Estimated by a model fitted to DFT

When orthorhombic NiGe (001)/tetragonal MnIr (112) is calculated with ML-r2SCAN+rVV10, the ideal work of separation is 3.38 J/m2.